Surrogate-model predictions

formula  space group  case  method  remark  result
hexagonal GaN  -  nearest-neighbour pair of one Cr atom in an interstitial position and Hf substituting for Ga  ML-HSE06  shallow levels aren't counted  transition level below conduction band (+3/+2) 2.11 eV
4H-SiC  -  Bi-on-C substitution adjacent to Li at an interstitial site  surrogate HSE06  shallow levels aren't counted  distance of the +2/0 level below the conduction band 1.09 eV
rutile TiO2  P42/mnm  complex of substitutional Se on the O site and Nb substituting for Ti at nearest-neighbour separation  estimated HSE06  shallow levels aren't counted  depth of the +6/+5 level below the CBM 3.12 eV
α-Al2O3  -  one Te atom in place of a host O atom with As substituting for Al as its nearest neighbour  ML-predicted HSE06  shallow levels aren't counted  transition level below conduction band (-2/-3) 0.27 eV
beta-Si3N4  P63/m  substitutional Na on the Si sublattice next to a Si atom at an interstitial site  ML-predicted HSE06  shallow levels aren't counted  0/-1 level below the conduction band minimum 3.22 eV
C-type Sc2O3  -  Ti atom occupying a Sc site next to an extra, interstitial Li atom  ML-estimated HSE06  shallow levels aren't counted  distance of the +2/+1 level below the conduction band 2.01 eV
β-Ga2O3  C2/m  As on Ga's site next to Si on O's site  ML-estimated HSE06  shallow levels aren't counted  distance of the +7/+6 level below the conduction band 4.05 eV
zinc-blende GaSb  -  Fe_Ga substitution next to an extra, interstitial Mn atom  ML-HSE06  shallow levels aren't counted  depth of the +1/0 level below the CBM 0.42 eV